{"compound": "orthorhombic La₁₅Sc₃Ga₄Ge₁₄Pd₇", "space_group": "#17", "method": "ML-r2SCAN meta-GGA", "Fermi-level density of states [per eV per atom]": 0.37}